formula & symmetry & functional & remark & result \\
\hline
tetragonal Lu-Ga compound LuGa4 & I4/mmm & ML-r2SCAN & - & colour CIELAB (L*) 84.0 \\
orthorhombic YTl12Bi2AsRu & Pmmm & ML-r2SCAN & - & interband ε2 (0.75 eV) 70 \\
monoclinic Bi5P2Te8 & C2/m & ML-r2SCAN+rVV10 & - & resistivity times mean free path along best axis 39.8 ×10⁻¹⁶ Ω m² \\
trigonal lanthanum zirconium zinc carbide (La7Zr11Zn21C3) & P-3m1 & ML-r2SCAN & - & longitudinal sound speed 4.52 km/s \\
glassy InSnWOx (In:Sn:W = 52:31:17) & - & ML-r2SCAN+rVV10 & a learned potential made the glass & mean coordination of the cations 5.69 \\
tetragonal Se4Zn3In & I4/mmm & ML-r2SCAN & - & colour CIELAB (L*) 53.5 \\
rhodium ditelluride/AlGaN2 (000-1) interface & - & ML-r2SCAN with HSE06 band edges & this method failed a lab check & hole barrier 1.13 eV \\
monoclinic Sr-Sc-Ru compound SrSc3Ru & P21/m & ML-r2SCAN & - & log moment slope with log volume 0.42 \\
monoclinic Ba-Sr-Sc-Bi compound Ba3Sr3Sc2Bi6 & P21/c & ML-r2SCAN & - & highest polar longitudinal frequency 243 cm-1 \\
orthorhombic Mg-Ag-Ga compound Mg3Ag4Ga4 & Immm & ML-r2SCAN & - & interband ε2 (0.75 eV) 61 \\
monoclinic In6Si9Bi6OsPt3 & C2 & ML-r2SCAN+rVV10 & - & density 8.37 g/cm³ \\
Sr2MnSi2 & C2/m & ML-r2SCAN & - & cohesive energy 3.66 eV/atom \\
ULaSe & P4/nmm & ML-r2SCAN+rVV10 & - & daylight through a 10 nm film 36.9 % \\
trigonal gallium aluminum sulfide (GaAlS3) & P3c1 & ML-r2SCAN & - & largest clamped film e31f 0.178 C/m² \\
trigonal vanadium oxide (V3O2) & P-3m1 & ML-r2SCAN & - & unscreened plasma energy of free electrons 3.33 eV \\
tetragonal Ti4NbCN4 & I4/mmm & ML-r2SCAN & - & Poisson ratio 0.225 \\